The numbers that follow are not calculations or measurements: all are machine-learned estimates of what the specified method would give. Some random noise has been added.

For reference, the ML-hybrid DFT (HSE06) pair binding energy (positive if bound) for neutral defects for Ga_Si–Pt_Si in zinc-blende SiGe (No. 216, ordered alloy) is about 0.31 eV.
In the case of the Be2V cluster in diamond cubic Si (Fd-3m) with Ni at an interstitial site attached, the sequential binding energy (energy with which the preformed neutral cluster holds one further neutral interstitial) from ML-hybrid DFT (HSE06) is 2.3 eV.
Entry for a pair made of iron at an interstitial site and niobium at an interstitial site (Fe_i–Nb_i) in diamond-cubic Ge: ML-hybrid DFT (HSE06) binding energy (positive if they attract) (between neutral defects) = 1.87 eV.
With the ML-hybrid DFT (HSE06) functional, the incremental interstitial binding energy for the defect in Si-I made by adding an extra Ag atom between lattice sites to a complex of one vacancy and two Sb on adjoining lattice sites (remark: all defects neutral) works out to about 3.5 eV.
For La$_\text{Si}$-Mg$_\text{Si}$ in zincblende SiGe (F$\bar{4}$3m, cubic, an ordered alloy), the binding energy (positive if they attract) (between neutral defects) expected from ML-hybrid DFT (HSE06) is 0.7 eV.
Estimated vacancy-dopant cluster binding energy (amount by which the neutral cluster lies below all its isolated neutral parts) for the As3SnV complex in Si (silicon) (ML-hybrid DFT (HSE06)): 5.82 eV.
Based on ML-hybrid DFT (HSE06), the binding energy (positive if they attract) (between neutral defects) for an Al interstitial next to a substitutional Zn atom in germanium is estimated at 2.2 eV.
If ML-hybrid DFT (HSE06) is used for one Pt atom in an interstitial position held at the Sn2V complex in α-Ge (remark: all defects neutral), the resulting binding energy of the added interstitial is about 3.2 eV.
In ML-hybrid DFT (HSE06), the pair binding energy for neutral pair from neutral constituents (positive = bound) associated with Ru in an interstitial position complexed with Zr in an interstitial position in zinc-blende Si0.5Ge0.5 (an ordered alloy) is about 1.16 eV.
This section concerns Li on Ge's site next to Sn on Ge's site in diamond-cubic Ge (Fd-3m), whose complex binding energy (neutral defects, positive = bound) in ML-hybrid DFT (HSE06) is 0.8 eV.
